Estimates, from a fitted model

Columns: ML-estimated modulus of rigidity [GPa]; ML-estimated highest phonon frequency [wavenumbers]; ML-estimated melting point T_m [K]; ML-estimated bulk modulus [gigapascals]
Ni3 Sb2: 51, 270, 1309, 131
MoC: 238, 590, 2913, 351
SrMg(SiO3)2: 67, 1100, 1678, 104
Na<sub>0.75</sub>Li<sub>0.25</sub>I: 9.1, 170, 801, 16.8
TiP2: 99, 450, 1630, 151
Ga3 Mo1 O8 Sm1: 54, 830, 1723, 140
V0.4P0.6Pt: 59, 420, 1400, 206
TaB<sub>0.384</sub>Se<sub>1.536</sub>: 38.5, 620, 1725, 68